At the ML-r2SCAN+U level, trigonal Cs2Li6AlFeO8 in No. 143 shows an effective hole mass of 11.6 m₀.

At the ML-r2SCAN level, Y2S2(CN2) in P63/mmc shows a me* of 0.95 m₀.

At the ML-r2SCAN level, orthorhombic Hf3NbSn2C2 in No. 47 shows an ωp of 4.65 eV.

At the ML-PBEsol level, a neutral O monovacancy in monoclinic Ga2Al3O8 in No. 12 (O-rich) shows an E_f of -0.22 eV.

According to ML-r2SCAN, a (100)-oriented surface of orthorhombic Mn2Al9 in No. 63 has a surface energy of 1.31 J/m2.

According to ML-r2SCAN, triclinic Nd3InSe6 in No. 1 has an electronic dielectric constant of 8.0.

According to ML-r2SCAN+rVV10, the Ca(001)/Pt2Si(112) interface (remark: this method failed a lab check) has a work of separation (WoS) of 2.75 J/m2.

According to ML-r2SCAN+rVV10, Li6PaIr6 in R-3 has an ωp of 3.52 eV.

At the ML-HSE06 level, trigonal CuSnSb in No. 156 shows a predicted energy band gap of 0.00 eV.

At the ML-HSE06+D3 level, orthorhombic Lu2Mg6Cd3Te13 in No. 61 shows a predicted energy band gap of 1.86 eV.

At the ML-HSE06 with spin–orbit coupling level, the Zn0.0625Cd0.75Mg0.1875S/InxAl1−xP (x = 0.5) heterojunction on a (001) GaAs substrate (remark: this method failed a lab check) shows a valence band offset of Zn0.0625Cd0.75Mg0.1875S with respect to In0.5Al0.5P of -0.86 eV.

According to ML-HSE06, a (011)-oriented surface of monoclinic hafnium fluoride (HfF4) in No. 14 (from the bulk band edges) has an ionization potential of 12.01 eV.

According to ML-r2SCAN, hexagonal Sr8Pt3RhN8 in No. 174 has a predicted energy band gap of 0.00 eV.

At the ML-r2SCAN+rVV10 with HSE06 band edges level, the V(110)/rutile-structured SiO2(110) interface shows an electron injection barrier of 3.48 eV.

According to ML-r2SCAN+rVV10 with HSE06 band edges, the PdBi2/1L-SnS contact (remark: this method failed a lab check) has an electron injection barrier of 0.79 eV.

At the ML-HSE06 level, a (010)-oriented surface of monoclinic CuInSeS in No. 9 (from the bulk band edges) shows an ionization potential of 5.69 eV.

According to ML-r2SCAN, ZnSe(110) covered by NbIr has a specific interfacial energy of 1.13 J/m2.

At the ML-r2SCAN level, monoclinic Na6Al2H13 in No. 5 shows a static dielectric constant κ of 9.5.

At the ML-r2SCAN level, a (2-1-11)-oriented surface of trigonal AuZnGe in No. 153 shows a surface energy of 0.67 J/m2.

At the ML-r2SCAN level, Sb and Sc on each other's sites in ScSb2 in Cmcm (charge: 0) shows a defect formation energy E_form of a closely spaced antisite pair of 2.40 eV.

At the ML-r2SCAN level, monoclinic Cu3B2As4Pd2O18 in No. 15 shows an effective hole mass of 11.0 m₀.

At the ML-r2SCAN level, Sc4SnS8 in R3m shows an effective hole mass of 1.43 m₀.

At the ML-r2SCAN level, GaSb(110) covered by TiZn2 shows a specific interfacial energy of 0.74 J/m2.

According to ML-HSE06 with spin–orbit coupling, the Si1−xGex (x = 0.15625)/GaP1−xSbx (x = 0.5) heterojunction on a (001) Si0.5Ge0.5 substrate (remark: this method failed a lab check) has a conduction band offset of GaP0.5Sb0.5 with respect to Si0.84375Ge0.15625 of 0.56 eV.